Calculated results with some random noise added

formula & symmetry & case & functional & remark & result \\
\hline
wurtzite GaN & P63mc & C on Ga's site next to interstitial N & approximate HSE06 & - & binding energy (positive if they attract) (C_Ga(+1) + N_i(-1) → C_Ga–N_i(0)) 3.68 eV \\
HfO$_2$ & Pca2$_1$ & hafnium-site magnesium next to hafnium-site tantalum & approximate HSE06 & - & binding energy (positive if they attract) (Mg_Hf(-2) + Ta_Hf(+1) → Mg_Hf–Ta_Hf(-1)) 0.4 eV \\
β-Ga2O3 & C2/m & Fe on Ga's site next to Hf on Ga's site & approximate HSE06 & - & binding energy (positive if they attract) (Fe_Ga(0) + Hf_Ga(+1) → Fe_Ga–Hf_Ga(+1)) 0.11 eV \\
monoclinic O$_2$Zr & - & oxygen-site nitrogen next to oxygen-site nitrogen & approximate HSE06 & - & binding energy (positive if they attract) (N_O(+1) + N_O(+2) → N_O–N_O(+3)) 3.3 eV \\
Si-I & - & bismuth substitutional next to a gallium substitutional & approximate HSE06 & - & binding energy (positive if they attract) (Bi_Si(+1) + Ga_Si(-1) → Bi_Si–Ga_Si(0)) 1.06 eV \\
sapphire (Al$_2$O$_3$) & - & aluminum-site hafnium next to a hydrogen interstitial defect & approximate HSE06 & - & binding energy (positive if they attract) (between neutral defects) 4.17 eV \\
GaInO$_4$Zn & P2/m & indium–oxygen divacancy, atomically ordered alloy & approximate HSE06 & - & binding energy (positive if they attract) (Fermi level at the conduction band's bottom) 1.91 eV \\
α-quartz SiO2 & P3221 & Ga on Si's site next to interstitial Li & approximate HSE06 & Ga_Si–Li_i(-2) can rearrange into a lower defect; the host may rearrange around Ga_Si–Li_i(-2); some electrons of Ga_Si–Li_i(-2) may be the host's own; Ga_Si–Li_i can rearrange into a lower defect; the host may rearrange around Li_i(-1) & binding energy (positive if they attract) (Ga_Si(-1) + Li_i(-1) → Ga_Si–Li_i(-2)) 0.26 eV \\
4H-SiC & P63mc & P on Si's site next to interstitial O & approximate HSE06 & - & binding energy (positive if they attract) (P_Si(+1) + O_i(-2) → P_Si–O_i(-1)) 0.41 eV \\
HfZrO4 & Pc & W on Hf's site next to interstitial O, an ordered alloy & approximate HSE06 & the host may rearrange around O_i(+2) & binding energy (positive if they attract) (Fermi level at the host's own trapped hole's level) -0.75 eV \\
rutile O$_2$Ti & P4$_2$/mnm & titanium-site gallium next to an oxygen monovacancy & approximate HSE06 & sensitive to the host's soft mode & binding energy (positive if they attract) (Ga_Ti(0) + v_O(+2) → Ga_Ti–v_O(+2)) 0.36 eV \\